Estimates, from a fitted model

For each compound: ML-estimated bandgap [eV]; ML-estimated high-frequency dielectric constant
ordered Li₀.₅Na₁.₅O, 4.13 2.7
CuNPS, 2.96 5.8
Zn₀.₈₁In₀.₁₉S, 3.13 5.4
CdO₃Re, 0.62 7.5
Ag₄S₄Ti, 1.64 6.8
Zn₀.₉₆Hg₀.₀₄Te, 2.00 7.4
orthorhombic Ce₂O₁₂S₃ (Pba2, No. 32), 4.15 2.6
RbSnTe₃, 0.88 7.8
trigonal FeKMo₂O₈ (P3̄m1, No. 164), 2.27 3.7
Mn3Ta2Se9, 0.91 12
Nb₂O₁₁P₂Sr, 3.46 3.7
SrCu2SnSe4, 1.59 7.7
AlP3Br9N3, 3.50 3.6
Ag0.4Au0.6AlGeSe4, 1.92 7.5
Na2SrGe2S5.4Se0.6, 2.87 4.4
TiS₀.₅₄Se₁.₄₆, 0.24 15